1. amorphous 61SiO₂–22Al₂O₃–17.1SrO (mol%): an ML model of a learned potential density (d) 2.74 g/cc
2. a-Ge₁₆Si₁₂Te₅₄S₁₈: an ML model of a learned potential density (d) 4.36 g/cc
3. amorphous 37Al₂O₃–52.1SiO₂–11TiO₂ (mol%): an ML model of a learned potential density (d) 2.61 g/cc
4. a-As₂₂Ge₂₇Se₄₁S₁₀: an ML model of a learned potential density (d) 4.13 g/cc
5. amorphous 24.2Al₂O₃–38.5SiO₂–37.3MgO (mol%): an ML model of a learned potential density (d) 2.67 g/cc
6. amorphous Al58Sb42 oxynitride with 13% N: an ML model of a learned potential density (d) 4.16 g/cc
7. a-Si₉S₉₁: an ML model of a learned potential density (d) 1.89 g/cc
8. amorphous Ge16Se51S33: an ML model of a learned potential density (d) 3.32 g/cc
9. amorphous 68.4SiO₂–23.7Ta₂O₅–7.9Al₂O₃ (mol%): an ML model of a learned potential density (d) 3.95 g/cc
10. a-Ge₃₀Te₃₄S₃₆: an ML model of a learned potential density (d) 4.04 g/cc
11. a-As₂₇Sb₂₄Te₄₉: an ML model of a learned potential density (d) 5.76 g/cc
12. a-Si₀.₇₇Y₀.₁₈Al₀.₀₅O₁.₃₀₂N₀.₃₈₉: an ML model of a learned potential density (d) 3.03 g/cc
13. amorphous La47Si47Sc6 oxynitride with 9% N: an ML model of a learned potential density (d) 4.64 g/cc
14. a-Se₄₅Te₅₅: an ML model of a learned potential density (d) 5.22 g/cc
15. a-Si₀.₆₅Al₀.₂₅Ti₀.₁O₁.₀₃₇N₀.₅₅₉: an ML model of a learned potential density (d) 2.76 g/cc
16. a-Si₁₄Sb₁₄Te₂₈Se₄₄: an ML model of a learned potential density (d) 4.50 g/cc
17. amorphous Sr49Si28Al23 oxide: an ML model of a learned potential density (d) 3.62 g/cc
18. amorphous 68.5SiO₂–12.4La₂O₃–13.5SrO–5.6TiO₂ (mol%): an ML model of a learned potential density (d) 3.55 g/cc
19. amorphous 31.6Al₂O₃–59.2SiO₂–9.2TiO₂ (mol%): an ML model of a learned potential density (d) 2.52 g/cc
20. amorphous 83.7SiO₂–16.3Ta₂O₅ (mol%): an ML model of a learned potential density (d) 3.54 g/cc
21. a-Si₀.₄₇Y₀.₃₂Ta₀.₂₁O₀.₉₇₂N₀.₆₄₈: an ML model of a learned potential density (d) 5.01 g/cc
22. a-Ga₁₇Ge₂₅Se₅₈: an ML model of a learned potential density (d) 4.58 g/cc
23. a-As₂₉Se₁₈Te₅₃: an ML model of a learned potential density (d) 5.22 g/cc
24. amorphous 71SiO₂–23.9La₂O₃–5.2Al₂O₃ (mol%): an ML model of a learned potential density (d) 3.97 g/cc